Surrogate-model predictions

| Compound | Symmetry | Case | Functional | Result |
|---|---|---|---|---|
| monoclinic HfO2 | P21/c | Be on Hf's site next to Si on Hf's site | surrogate HSE06 | association energy (Be_Hf⁺ + Si_Hf⁺ ⇌ (Be_Hf–Si_Hf)²⁺, positive means attraction) 1.02 eV |
| zinc-blende CdTe | F-43m | C on Te's site next to I on Te's site | surrogate HSE06 | association energy (neutral pair from neutral constituents, positive means attraction) 1.25 eV |